Learned estimates of DFT results for real and hypothetical materials (not simulated directly):

Formula	Symmetry	Theory	ε_2 at 633 nm
BaAu₈Zn₄	I4/mmm, No. 139	ML-DFT (r2SCAN)	15.5
AgGaTe2	R3m	ML-r2SCAN+rVV10	3.8
Ca₄Ag₂In	P6₃/mmc, No. 194	ML-DFT (r2SCAN)	9.2
Sc₆AsS₄	Cmcm, No. 63	ML-DFT (r2SCAN)	8.5
LaMoAsS	P4/nmm, No. 129	ML-DFT (r2SCAN)	13.5
PdPtIn5	P4/mmm	ML-DFT (r2SCAN)	24.3
Ba₁₁Mg₂Zn₅In	C2/m, No. 12	ML-DFT (r2SCAN)	9.8
Ca10Ga3Y3	P-62m	ML-DFT (r2SCAN)	12.9
Co₄Si₆P₃Se₃	R3̄, No. 148	ML-r2SCAN+rVV10	12.1
LaPdAl	P6̄2m, No. 189	ML-DFT (r2SCAN)	19.2
V₇Al	I4/mmm, No. 139	ML-DFT (r2SCAN)	22.2
Sr6HoSi2Pt5	P-3m1	ML-DFT (r2SCAN)	11.5
SrPt₄Si₄	I422, No. 97	ML-DFT (r2SCAN)	10.1
BaPd₂AuZn	Imm2, No. 44	ML-DFT (r2SCAN)	14.6
Cu₆Zn₈Ba	R3̄, No. 148	ML-DFT (r2SCAN)	12.8
Sc5Ge4	Cmce	ML-DFT (r2SCAN)	17.6
Rh₆GaZn₂	C2/m, No. 12	ML-DFT (r2SCAN)	32.5
AlZn₄Ga₃Ge₃Se	I4̄2m, No. 121	ML-DFT (r2SCAN)	18.1
Ca₃Rh₂In	P4/mmm, No. 123	ML-DFT (r2SCAN)	8.6
Ni2ZrGa	P63/mmc	ML-DFT (r2SCAN)	13.4
YTiAs₄Al₂	P4/mmm, No. 123	ML-DFT (r2SCAN)	14.3
Mg₁₂In₂Ga₁₅Si₄	P3m1, No. 156	ML-DFT (r2SCAN)	34.5
Mg₂ZrGe	P4/mmm, No. 123	ML-DFT (r2SCAN)	16.9
TaVMoMn	F4̄3m, No. 216	ML-DFT (r2SCAN)	29.2